These calculated values have been blurred a little, so none is exact

## monoclinic ZrO2, F_O-Sc_Zr complex
approximate HSE06 results
neutral binding energy: 5.16 eV

## monoclinic HfO2, one Lu atom in place of a host Hf atom directly beside Lu at a site normally held by Hf
approximate HSE06 results
binding energy evaluated at mid-gap: -0.45 eV

## bixbyite In2O3, Mg_In-Zr_In complex
approximate HSE06 results
binding energy (positive if they attract) (Mg_In(0) + Zr_In(+1) → Mg_In–Zr_In(+1)): 0.36 eV

## ZB GaAs, Te on the As site paired with a missing As atom
approximate HSE06 results
remark: the host may rearrange around Te_As–v_As(0); Te_As–v_As can rearrange into a lower defect; v_As can rearrange into a lower defect
E_B (neutral): 1.65 eV

## α-Al2O3, F_O-Hf_Al complex
approximate HSE06 results
remark: some electrons of F_O–Hf_Al(-4) may be the host's own; some electrons of Hf_Al(-2) may be the host's own
complex binding energy for total charge -4: 2.5 eV

## Hf0.5Zr0.5O2 in hafnia's polar orthorhombic form, with Hf and Zr in alternate (001) planes, complex of a La atom occupying a Hf site and a vacancy on the O site
approximate HSE06 results
binding energy (positive if they attract) (La_Hf(-1) + v_O(-2) → La_Hf–v_O(-3)): 0.02 eV

## α-quartz SiO2, nearest-neighbour configuration of As substituting for Si and S at a site normally held by O
approximate HSE06 results
complex binding energy with E_F at the conduction band's bottom: 1.11 eV

## hafnon, HfSiO4, B at a Si site next to substitutional F on the O sublattice
approximate HSE06 results
remark: the host may rearrange around F_O(-1)
binding energy with the Fermi level at the conduction band's bottom: 0.04 eV

## wurtzite AlN, nearest-neighbour configuration of Ga substituting for Al and Zr substituting for Al
approximate HSE06 results
binding energy (Fermi level at the valence band's top): -0.11 eV

## β-Ga2O3, Al at a site normally held by Ga next to Ti substituting for Ga
approximate HSE06 results
equilibrium binding energy at the conduction band's bottom: -0.12 eV

## 2H-WSe2 [P63/mmc], nearest-neighbour configuration of the Se vacancy and the P_Se substitutional defect
approximate HSE06 results
remark: P_Se–v_Se(-2) has its parts in two layers
complex binding energy, P_Se(-1) + v_Se(-1) → P_Se–v_Se(-2): -0.27 eV

## tetragonal SrTiO3, complex of F substituting for O and one Sc atom in place of a host Ti atom at nearest-neighbour separation
approximate HSE06 results
remark: sensitive to the host's soft mode; the perfect host can distort, which the reference lacks
binding energy (positive if they attract) (Fermi level at the conduction band's bottom): -0.25 eV

## hexagonal La2O3, Hf occupying one La site as a nearest neighbour of Al substituting for La
approximate HSE06 results
remark: the host may rearrange around Al_La–Hf_La(+2)
binding energy of the pair in charge state +2: -0.33 eV

## diamond, one S atom in place of a host C atom in the first coordination shell of Ge occupying one C site
approximate HSE06 results
binding energy for all-neutral constituents: -0.81 eV

## wurtzite GaN [P63mc], nearest-neighbor pair of a missing Ga atom and Sc on the Ga site
approximate HSE06 results
remark: Sc_Ga–v_Ga can rearrange into a lower defect
fixed-charge binding energy for Sc_Ga(0) + v_Ga(-2) → Sc_Ga–v_Ga(-2): -0.07 eV

## crystalline InGaZnO4, with Ga and Zn ordered in rows, Si_Ga-V_Zn pair
approximate HSE06 results
binding energy when E_F lies at mid-gap: 0.88 eV